Neural-network predictions (not first-principles results):

We ran ML-r²SCAN with HSE06 band edges on Ge(001) with a MoAl5 overlayer (remark: this method failed a lab check) and found that its n-type barrier height is 0.53 eV. We ran ML-r²SCAN, quasi-harmonic to first order on Ti2WB2 in P4/mbm and found that its r2SCAN-calculated average linear thermal expansivity at T = 300 K is 5.7 ppm/°C.